SrMg2(CO3)3 (Cc) by ML-DD-r2SCANH => DD-r²SCANH direct–fundamental gap difference E$_g$,dir − E$_g$ 0.049 eV